# Learned estimates of DFT results

crystal & symmetry & case & method & E_surf [J/m²] \\
\hline
Sc₂ReO & Cmcm & (010) facet & ML-r2SCAN meta-GGA & 1.19 \\